Surrogate-model predictions for real and hypothetical materials

Q: What does ML-r2SCAN+rVV10 with HSE06 band edges give for scandium substituting for magnesium (ScMg) in magnesium telluride (MgTe) (F4̄3m, No. 216) (optimal growth conditions for forming the defect) (remark: further charges may be stable)?
A: The formation energy for EF in the middle of the band gap is 0.64 eV.

Q: What does an ML model of the study of a defect (r2SCAN, against HSE06's band edges) give for a magnesium interstitial defect (Mgᵢ) in Cd1 Ir2 S4 (Fd3̄m, No. 227) (remark: further charges may be stable)?
A: The ΔEf of the defect at midgap under optimal growth conditions for its formation is 3.34 eV.

Task: estimate the ML-r2SCAN+rVV10 with HSE06 band edges result for S vacancy in Tl2GeSb4S10 (P42/mbc) (in the growth that favours it most) (remark: further charges may be stable).
Answer: formation energy for EF in the middle of the band gap 0.71 eV

Task: estimate the ML model of the study of a defect (r2SCAN, against HSE06's band edges) result for a hydrogen interstitial defect (Hᵢ) in Ba2 O4 Zr1 (I4/mmm, No. 139) (remark: further charges may be stable).
Answer: ΔEf of the defect at midgap under optimal growth conditions for its formation 0.65 eV

Q: What does ML-r2SCAN with HSE06 band edges give for chlorine substituting for oxygen (ClO) in Ca2 O10 Si2 Sn1 Ti1 (P1̄, No. 2) (optimal growth conditions for forming the defect) (remark: further charges may be stable)?
A: The formation energy for EF in the middle of the band gap is 1.01 eV.

Task: estimate the ML model of the study of a defect (r2SCAN, against HSE06's band edges) result for fluorine substituting for oxygen (FO) in Ca3 O1 Sn1 (Pm3̄m, No. 221) (remark: further charges may be stable).
Answer: ΔEf of the defect at midgap under optimal growth conditions for its formation 0.30 eV

Task: estimate the ML-r2SCAN with HSE06 band edges result for C on O's site in LiVSiO4 (Pnma) (in the growth that favours it most) (remark: further charges may be stable).
Answer: formation energy for EF in the middle of the band gap 4.11 eV

Q: What does ML-r2SCAN with HSE06 band edges give for a germanium antisite on the copper site (GeCu) in copper germanium selenide (Cu₂GeSe₃) (Cc, No. 9) (optimal growth conditions for forming the defect) (remark: further charges may be stable)?
A: The formation energy for EF in the middle of the band gap is 1.40 eV.

Q: What does ML-r2SCAN+rVV10 with HSE06 band edges give for nitrogen substituting for sulfur (NS) in hafnium trisulfide (HfS₃) (Cmcm, No. 63) (optimal growth conditions for forming the defect) (remark: further charges may be stable)?
A: The formation energy for EF in the middle of the band gap is 2.61 eV.

Q: What does ML-r2SCAN with HSE06 band edges give for Li on Hg's site in Hg2Ge2AsP3 (C2) (in the growth that favours it most) (remark: further charges may be stable)?
A: The formation energy for EF in the middle of the band gap is 0.51 eV.

Task: estimate the ML-r2SCAN+rVV10 with HSE06 band edges result for B on Ga's site in BiIn2GaS6 (P21/m) (in the growth that favours it most) (remark: further charges may be stable).
Answer: formation energy for EF in the middle of the band gap 0.49 eV

Q: What does ML-r2SCAN with HSE06 band edges give for selenium substituting for oxygen (SeO) in Bi1 Ga1 O3 (R3̄c, No. 167) (optimal growth conditions for forming the defect) (remark: further charges may be stable)?
A: The formation energy for EF in the middle of the band gap is 3.77 eV.

Q: What does an ML model of the study of a defect (r2SCAN, against HSE06's band edges) give for a silver interstitial defect (Agᵢ) in Al2 In1 P3 (Cc, No. 9) (remark: further charges may be stable)?
A: The ΔEf of the defect at midgap under optimal growth conditions for its formation is 1.93 eV.

Q: What does ML-r2SCAN with HSE06 band edges give for a zinc antisite on the calcium site (ZnCa) in Ca1 Se4 Zn3 (P4̄3m, No. 215) (optimal growth conditions for forming the defect) (remark: further charges may be stable)?
A: The formation energy for EF in the middle of the band gap is -0.03 eV.

Task: estimate the ML-r2SCAN with HSE06 band edges result for gadolinium substituting for zinc (GdZn) in ordered Cd₀.₂Zn₀.₈O (I4̄m2, No. 119) (optimal growth conditions for forming the defect) (remark: further charges may be stable).
Answer: formation energy for EF in the middle of the band gap -0.37 eV

Q: What does ML-r2SCAN+rVV10 with HSE06 band edges give for Ni on Cd's site in CsHoCdTe3 (Cmcm) (in the growth that favours it most) (remark: further charges may be stable)?
A: The formation energy for EF in the middle of the band gap is 0.48 eV.